Calculated results with some random noise added

When Mg on Hf's site next to Sr on Hf's site in HfO2 (Pca21) is calculated with approximate HSE06 (remark: the host may rearrange around Mg_Hf–Sr_Hf(-2)), the transition level ε(-2/-4) measured from the VBM is 1.87 eV.